Approximate values: calculated results with some random noise added.

Using approximate r²SCAN, we find that the change in band lineup (In₀.₅Al₀.₅P minus In₀.₅Ga₀.₅P) for substitutional B on the Al, Ga or In site at the In₀.₅Al₀.₅P/In₀.₅Ga₀.₅P(001) heterointerface (0.78×10¹⁴ cm⁻²) is about 0.0 eV.
At the approximate r²SCAN level, the change in band lineup (Al₀.₂₅Ga₀.₇₅As minus GaAs) for Sb substituting for As at the Al₀.₂₅Ga₀.₇₅As/GaAs(001) heterointerface (1.56×10¹⁴ cm⁻²) is 0.0 eV.
Here the change in band lineup (In₀.₅Al₀.₅As minus InP) for B incorporated on Al or In sites at the In₀.₅Al₀.₅As/InP(001) heterojunction interface (0.72×10¹⁴ cm⁻²) is given by approximate r²SCAN as about 0.01 eV.
For reference, the approximate r²SCAN band line-up shift (Si₀.₇₅Ge₀.₂₅ minus Si) for Sn in place of Ge or Si at the interface of Si0.75Ge0.25 on Si(110) (1.19×10¹⁴ per cm²) (remark: the alloy is an ordered stand-in) is 0.00 eV.
Using approximate r²SCAN, we find that the band line-up shift (GaAs minus Ge) for substitutional C on the Ge site at the GaAs/Ge(001) interface (1.55×10¹⁴ cm⁻²) is about 0.09 eV.
